Machine-learning estimates for known or invented materials.

When amorphous La34.8Zr4.3O60.9 is calculated with ML-DFT-r2SCAN (remark: a learned potential made the glass), the static k value is 27. We ran ML-DFT-r2SCAN on amorphous Al–Te–La–O–N (30.5 at.% Al, 7.9 at.% Te, 5.2 at.% La, 30.4 at.% O and 25.9 at.% N) (remark: a learned potential made the glass) and found that its static k value is 14. We ran ML-DFT-r2SCAN on amorphous Al–Hf–Mg–O–N (29.3 at.% Al, 10.2 at.% Hf, 3 at.% Mg, 38 at.% O and 19.6 at.% N) (remark: a learned potential made the glass) and found that its static k value is 12. We ran ML-DFT-r2SCAN on amorphous La81P19 oxide (remark: a learned potential made the glass) and found that its static k value is 22. We ran ML-DFT-r2SCAN on amorphous Hf22.7Ti6.3Zr4.3O66.7 (remark: a learned potential made the glass) and found that its static k value is 21. We ran ML-DFT-r2SCAN on amorphous Ge21.9Pb17.2O60.9 (remark: a learned potential made the glass) and found that its static k value is 14. When amorphous Hf69Ta20Si11 oxide is calculated with ML-DFT-r2SCAN (remark: a learned potential made the glass), the static k value is 17. When amorphous Ta26.9La2.3O70.8 is calculated with ML-DFT-r2SCAN (remark: a learned potential made the glass), the static k value is 19. When amorphous Sb56As27Te17 is calculated with ML-DFT-r2SCAN (remark: a learned potential made the glass), the static k value is 42. We ran ML-DFT-r2SCAN on amorphous Si90Al10 oxynitride with 35% N (remark: a learned potential made the glass) and found that its static k value is 5.7. When amorphous Nb10.1Ge10.1Hf5.7Si5.7O68.4 is calculated with ML-DFT-r2SCAN (remark: a learned potential made the glass), the static k value is 10. When amorphous Sn18.1Nb13.1O68.8 is calculated with ML-DFT-r2SCAN (remark: a learned potential made the glass), the static k value is 17. We ran ML-DFT-r2SCAN on amorphous Si78Co16Al6 oxide (remark: a learned potential made the glass) and found that its static k value is 4.5. When amorphous Si62Ti38 oxynitride with 56% N is calculated with ML-DFT-r2SCAN (remark: a learned potential made the glass), the static k value is 13. When amorphous In64Al29W7 oxide is calculated with ML-DFT-r2SCAN (remark: a learned potential made the glass), the static k value is 15. When amorphous Ga43Zr42Hf15 oxide is calculated with ML-DFT-r2SCAN (remark: a learned potential made the glass), the static k value is 18.